Estimates, from a fitted model

# ML-estimated highest phonon frequency [cm-1]; ML-estimated bulk modulus [gigapascals]; ML-estimated Debye temperature [kelvin]
NbO1.8Cu0.2: 740 204 500
Sr2YFeO5: 680 116 432
K2IrRu2: 380 45.6 177
Ta2Cu2O7: 880 136 404
NaSn2P2 [R-3m, rhombohedral]: 320 42.1 252
NaAg3(IrO3)2: 670 121 245
Ba2CaCrO6: 810 106 396
Nd(SH)3: 2300 33.5 282